Estimates for ideal, clean interfaces

{"compound": "HoS(100) deposited on MgB₉N(0001)", "method": "ML-predicted r2SCAN+rVV10", "remark": "this method failed a lab check: work of separation", "W_sep [J m⁻²]": 1.52}
{"compound": "Ta₄AlC₃(0001) deposited on Mg₃Sb₂(0001)", "method": "ML-predicted r2SCAN+rVV10", "remark": "this method failed a lab check: work of separation", "W_sep [J m⁻²]": 2.22}
{"compound": "Dy(101̄0) deposited on ScS(100)", "method": "ML-predicted r2SCAN+rVV10", "W_sep [J m⁻²]": 1.45}
{"compound": "PdAs₂(111) deposited on hexagonal CdS(0001)B", "method": "ML-predicted r2SCAN+rVV10", "remark": "this method failed a lab check: work of separation", "W_sep [J m⁻²]": 1.26}
{"compound": "Ir₂Si(100) deposited on MgBr₂(0001)", "method": "ML-predicted r2SCAN+rVV10", "remark": "this method failed a lab check: work of separation", "W_sep [J m⁻²]": 0.39}
{"compound": "P21/c LaTaO4(100) on Pnma LaGaO3(100)", "method": "ML-predicted r2SCAN+rVV10", "W_sep [J m⁻²]": 1.61}
{"compound": "Os(0001) in contact with RuO₂(110) (rutile structure)", "method": "ML-predicted r2SCAN+rVV10", "remark": "this method has passed no lab check, and failed one on pairs that react", "W_sep [J m⁻²]": 2.5}
{"compound": "Pt₃Sn(111) in contact with Si₂N₂O(010) (sinoite structure)", "method": "ML-predicted r2SCAN+rVV10", "remark": "this method failed its lab check", "W_sep [J m⁻²]": 2.03}
{"compound": "AlB₂(101̄1) deposited on MoB(001)", "method": "ML-predicted r2SCAN+rVV10", "W_sep [J m⁻²]": 2.97}
{"compound": "F-43m ZnTe(110) on Fd-3m Ca2Ta2O7(110)", "method": "ML-predicted r2SCAN+rVV10", "W_sep [J m⁻²]": 0.35}
{"compound": "hexagonal Co(101̄1) deposited on FeNi(101)", "method": "ML-predicted r2SCAN+rVV10", "W_sep [J m⁻²]": 5.16}
{"compound": "Pm-3m HfRu(100) on P6/mmm YB2(10-10)", "method": "ML-predicted r2SCAN+rVV10", "W_sep [J m⁻²]": 6.48}
{"compound": "TaMoN(001) deposited on Ir₃Si₄(100)", "method": "ML-predicted r2SCAN+rVV10", "W_sep [J m⁻²]": 2.07}
{"compound": "YbSi₂(112̄0) deposited on Cu₃Al(021)", "method": "ML-predicted r2SCAN+rVV10", "W_sep [J m⁻²]": 2}
{"compound": "HoHg(110) deposited on LaGa₂(101̄1)", "method": "ML-predicted r2SCAN+rVV10", "W_sep [J m⁻²]": 1.95}
{"compound": "Re(0001) in contact with PbO(001) (litharge structure)", "method": "ML-predicted r2SCAN+rVV10", "remark": "this method failed a lab check: a work of adhesion's change between two substrates", "W_sep [J m⁻²]": 0.86}
{"compound": "YRh₂(111) deposited on MoSi₂(110)", "method": "ML-predicted r2SCAN+rVV10", "W_sep [J m⁻²]": 3.46}
{"compound": "Cmcm ScSi(010) on Pnma PtGe(101)", "method": "ML-predicted r2SCAN+rVV10", "W_sep [J m⁻²]": 2.62}
{"compound": "Gd₂BiO₂(101) deposited on AlP(111)A", "method": "ML-predicted r2SCAN+rVV10", "remark": "this method failed a lab check: work of separation", "W_sep [J m⁻²]": 1.29}
{"compound": "Cmcm Hf3AlN(001) on Pm-3m CoGa(110)", "method": "ML-predicted r2SCAN+rVV10", "W_sep [J m⁻²]": 3.28}
{"compound": "Mn₂Au(001) deposited on ZrTe₂(0001)", "method": "ML-predicted r2SCAN+rVV10", "W_sep [J m⁻²]": 1.3}
{"compound": "TiN(001) in contact with LiYF₄(101) (scheelite structure)", "method": "ML-predicted r2SCAN+rVV10", "remark": "this method failed a lab check: a work of adhesion's change between two substrates", "W_sep [J m⁻²]": 0.58}
{"compound": "Ag(110) deposited on TiGa₃(112)", "method": "ML-predicted r2SCAN+rVV10", "W_sep [J m⁻²]": 1.87}
{"compound": "Fm-3m Pb(111) on Pm-3m LaSn3(111)", "method": "ML-predicted r2SCAN+rVV10", "W_sep [J m⁻²]": 1.05}